Surrogate-model predictions for possibly hypothetical materials (not simulated directly).

## AlGaN (6.25% Al)/In0.1875Al0.5Ga0.3125N (substrate: Al0.1875Ga0.8125N(10−10))
ML-HSE06+SOC results
remark: this method failed a lab check
electron barrier from the first layer into the second: -0.08 eV

## InGaN (25% In)/In0.125Al0.625Ga0.25N (substrate: GaN(0001))
ML-HSE06+SOC results
remark: this method failed a lab check
electron barrier from the first layer into the second: 1.01 eV

## AlAsP (87.5% P)/In0.25Ga0.75As0.3125P0.6875 (substrate: AlP(110))
ML-HSE06+SOC results
remark: this method failed a lab check
electron barrier from the first layer into the second: 0.35 eV

## AlGaSb (93.75% Al)/AlAsP (31.25% P) (substrate: InAs(001))
ML-HSE06+SOC results
remark: this method failed a lab check
electron barrier from the first layer into the second: -0.75 eV

## GaAs0.9375P0.0625/In0.75Ga0.25As0.3125P0.6875 on In0.25Ga0.75As(001)
ML-HSE06+SOC results
remark: this method failed a lab check
electron barrier from the first layer into the second: -0.14 eV

## In0.6875Ga0.3125As/CdS0.25Se0.625Te0.125 on AlSb(001)
ML-HSE06+SOC results
remark: this method failed a lab check
electron barrier from the first layer into the second: 0.39 eV

## Zn0.25Cd0.75S/Al0.0625Ga0.9375As0.75Sb0.25 on GaAs0.75Sb0.25(001)
ML-HSE06+SOC results
remark: this method failed a lab check
electron barrier from the first layer into the second: 0.35 eV

## GaAsSb (12.5% Sb)/Al0.8125Ga0.1875As0.4375Sb0.5625 (substrate: Ge(110))
ML-HSE06+SOC results
remark: this method failed a lab check
electron barrier from the first layer into the second: -0.06 eV

## In0.1875Ga0.8125As0.6875Sb0.3125/Al0.5Ga0.5As0.3125Sb0.6875 (substrate: InAs(001))
ML-HSE06+SOC results
remark: this method failed a lab check
electron barrier from the first layer into the second: 0.82 eV

## MgS0.5Se0.5/ZnS0.6875Te0.3125 on GaAs(110)
ML-HSE06+SOC results
remark: this method failed a lab check
electron barrier from the first layer into the second: -0.51 eV

## SiSn (6.25% Sn)/SiGe (15.625% Ge) (substrate: Si0.5Ge0.5(001))
ML-HSE06+SOC results
remark: this method failed a lab check
electron barrier from the first layer into the second: -0.01 eV

## In0.5625Al0.4375P/In0.0625Al0.9375As0.9375Sb0.0625 on In0.5625Al0.4375P(001)
ML-HSE06+SOC results
remark: this method failed a lab check
electron barrier from the first layer into the second: -0.02 eV

## In0.3125Ga0.6875As0.4375P0.5625/AlAs (substrate: Si0.375Ge0.625(001))
ML-HSE06+SOC results
remark: this method failed a lab check
electron barrier from the first layer into the second: 0.00 eV

## InAlAs (12.5% In)/Zn0.375Cd0.3125Mg0.3125Se (substrate: In0.6875Ga0.3125P(001))
ML-HSE06+SOC results
remark: this method failed a lab check
electron barrier from the first layer into the second: -0.44 eV

## ZnMgSe (75% Zn)/Al0.5Ga0.5As0.8125Sb0.1875 (substrate: ZnSe(110))
ML-HSE06+SOC results
remark: this method failed a lab check
electron barrier from the first layer into the second: 0.19 eV

## InGaAs (6.25% In)/Al0.5Ga0.5As0.8125Sb0.1875 (substrate: GaAs(001))
ML-HSE06+SOC results
remark: this method failed a lab check
electron barrier from the first layer into the second: 0.39 eV

## ZnSe/InGaP (43.75% In) (substrate: GaAs(001))
ML-HSE06+SOC results
remark: this method failed a lab check
electron barrier from the first layer into the second: 0.06 eV

## ZnCdS (12.5% Zn)/CdSe (substrate: InAs(110))
ML-HSE06+SOC results
remark: this method failed a lab check
electron barrier from the first layer into the second: -0.01 eV

## SiGe (71.875% Ge)/Zn0.6875Mg0.3125S0.125Se0.875 (substrate: AlP(110))
ML-HSE06+SOC results
remark: this method failed a lab check
electron barrier from the first layer into the second: 0.19 eV

## SiGe (90.625% Ge)/SiGe (25% Ge) (substrate: GaAs(001))
ML-HSE06+SOC results
remark: this method failed a lab check
electron barrier from the first layer into the second: -0.53 eV

## In0.1875Al0.8125As0.8125P0.1875/ZnSe (substrate: GaAs(001))
ML-HSE06+SOC results
remark: this method failed a lab check
electron barrier from the first layer into the second: -0.13 eV

## InGaP (43.75% In)/GeSn (6.25% Sn) (substrate: GaAs(110))
ML-HSE06+SOC results
remark: this method failed a lab check
electron barrier from the first layer into the second: -0.33 eV

## Cd0.0625Mg0.9375Se0.5Te0.5/AlGaSb (6.25% Al) (substrate: GaSb(001))
ML-HSE06+SOC results
remark: this method failed a lab check
electron barrier from the first layer into the second: -0.42 eV

## InGaAs (12.5% In)/Al0.625Ga0.375As0.75Sb0.25 (substrate: In0.03Al0.97P(110))
ML-HSE06+SOC results
remark: this method failed a lab check
electron barrier from the first layer into the second: -0.17 eV

## ZnS0.25Se0.25Te0.5/In0.3125Al0.6875As0.875Sb0.125 on InP(001)
ML-HSE06+SOC results
remark: this method failed a lab check
electron barrier from the first layer into the second: -0.10 eV

## AlAs/In0.4375Al0.5625As0.4375Sb0.5625 (substrate: InP(001))
ML-HSE06+SOC results
remark: this method failed a lab check
electron barrier from the first layer into the second: 0.29 eV

## InGaN (18.75% In)/In0.1875Al0.5Ga0.3125N (substrate: GaN(0001))
ML-HSE06+SOC results
remark: this method failed a lab check
electron barrier from the first layer into the second: 0.55 eV

## In0.0625Al0.125Ga0.8125As/AlP (substrate: In0.5625Al0.4375P(001))
ML-HSE06+SOC results
remark: this method failed a lab check
electron barrier from the first layer into the second: -0.28 eV

## Al0.75Ga0.25As0.6875Sb0.3125/MgSTe (37.5% Te) (substrate: InP(001))
ML-HSE06+SOC results
remark: this method failed a lab check
electron barrier from the first layer into the second: 0.09 eV

## GaAs0.75P0.25/In0.0625Al0.9375As0.3125P0.6875 on GaAs(001)
ML-HSE06+SOC results
remark: this method failed a lab check
electron barrier from the first layer into the second: -0.28 eV

## Mg0.0625Cd0.0625Zn0.875O/AlGaN (18.75% Al) (substrate: Al0.1875Ga0.8125N(0001))
ML-HSE06+SOC results
remark: this method failed a lab check
electron barrier from the first layer into the second: 0.68 eV

## InAsSb (6.25% Sb)/InAlP (87.5% In) (substrate: InSb(001))
ML-HSE06+SOC results
remark: this method failed a lab check
electron barrier from the first layer into the second: 0.48 eV